## monoclinic La2AuS4 in P21/c, no. 14
ML-r2SCAN + SOC results
valence spin splitting: 0.00 meV

## La2Si3Bi7Pd12 in Pmmn
ML-DFT (r2SCAN) results
interband ε2 (1.25 eV): 28.4